Estimated by a model fitted to DFT

I4/mmm NbGa3(001) on P21/c Pd7Se2(10-1) by ML-r2SCAN+rVV10 → work of separation W_sep 3.17 J/m^2
rhombohedral Ni3S2(01-12) grown on cubic Si(100) by ML-r2SCAN+rVV10 (remark: this method failed a lab check: work of separation) → work of separation W_sep 2.76 J/m^2
Re(0001) on RhSi(001) (FeSi structure) by ML-r2SCAN+rVV10 (remark: this method has passed no lab check, and failed one on pairs that react) → work of separation W_sep 4.02 J/m^2
rhombohedral Ti5Al2C3(0001) grown on hexagonal WN(0001) by ML-r2SCAN+rVV10 → work of separation W_sep 6.52 J/m^2